Within ML-r²SCAN, a (001)-oriented BiZnMg3 surface (P21/m) is found to have an adsorption energy of H by r2SCAN of -0.11 eV.
Within ML-r2SCAN+rVV10, (H3O)4TiOsF12 (P-1) is found to have an energy of formation of -1.83 eV per atom.
a (010)-oriented Nb12AlBi3O36 surface (Cm) was studied in ML-r²SCAN, where its ionization potential equals 7.05 eV.
amorphous Ti70Nb21W9 oxide was studied in ML-r2SCAN+rVV10 (remark: a learned potential made the glass), where its density equals 4.38 g/cm³.